Cu3Sr2 (P-3m1) by ML-r²SCAN+rVV10 => cohesive energy with SOC 3.29 eV/atom
Cr2BrI3 (P21/c) by ML-r²SCAN+U+rVV10 shifted to the HSE06 gap => index of refraction at 589 nm 2.23
Ga2Ir2Ba2H (C2/m) by ML-r2SCAN => K/μ 2.07
La4ScCo2 (R-3m) by ML-r2SCAN => position of the lowest plasmon resonance 10.6 eV